Properties predicted by machine learning for real and hypothetical materials (not simulated directly).

Formula; Symmetry; Functional; Remark; Result
amorphous Ge37Si16Se47 (at.%); -; ML-r2SCAN with HSE06's shift; "a learned potential made the glass; this method failed a lab check"; predicted Tauc band gap 1.0 eV
Mn2Rb3Br7; No. 139; ML-r2SCAN+U+rVV10; without LO-TO splitting; top zone-centre optical mode 196 cm⁻¹